Machine-learning estimates, not calculations

{"formula": "Pnma Cr3C(001) on Fm-3m Co(100)", "xc": "ML-r²SCAN+rVV10", "work of separation per unit area [J/m^2]": 5.42}
{"formula": "P6/mmm ScB2(0001) on Fm-3m Pt(100)", "xc": "ML-r²SCAN+rVV10", "work of separation per unit area [J/m^2]": 6.26}